{"formula": "Zr(0001)/ScPO4(100) (zircon structure) stack", "xc": "ML-r²SCAN+rVV10", "remark": "this method failed a lab check", "interfacial cleavage energy [J/m^2]": 1.42}
{"formula": "CuPd(110)/TaN(10−10) (tungsten carbide structure) stack", "xc": "ML-r²SCAN+rVV10", "remark": "this method failed a lab check", "interfacial cleavage energy [J/m^2]": 2.29}
{"formula": "Ag(111)/Ti-terminated TiB2(0001) (aluminium diboride structure) stack", "xc": "ML-r²SCAN+rVV10", "remark": "this method failed a lab check", "interfacial cleavage energy [J/m^2]": 3.38}
{"formula": "TiAl(101)/B-terminated MoB2(0001) (rhombohedral MoB2 structure) stack", "xc": "ML-r²SCAN+rVV10", "remark": "this method failed a lab check", "interfacial cleavage energy [J/m^2]": 4.59}
{"formula": "Tl(0001)/WSi2(001) (molybdenum disilicide structure) stack", "xc": "ML-r²SCAN+rVV10", "remark": "this method failed a lab check", "interfacial cleavage energy [J/m^2]": 1.42}
{"formula": "Pd(001)/ZnO(10−10) (wurtzite structure) stack", "xc": "ML-r²SCAN+rVV10", "remark": "this method failed a lab check", "interfacial cleavage energy [J/m^2]": 1.83}
{"formula": "Ni(001)/LaInO3(010) (orthorhombic perovskite structure) stack", "xc": "ML-r²SCAN+rVV10", "remark": "this method failed a lab check", "interfacial cleavage energy [J/m^2]": 2.58}
{"formula": "Nb(110)/B-terminated Ta2B(001) (CuAl2 structure) stack", "xc": "ML-r²SCAN+rVV10", "remark": "this method failed a lab check", "interfacial cleavage energy [J/m^2]": 5.17}